{"formula": "Zr10Bi7SeS2", "sg": "I4/mmm", "xc": "ML-r²SCAN", "plasma energy [eV]": 2.74}
{"formula": "K(110)/MgWO4(010) (wolframite type) interface", "xc": "ML-r²SCAN+rVV10 with HSE06 band edges", "φ_Bn [eV]": 0.22}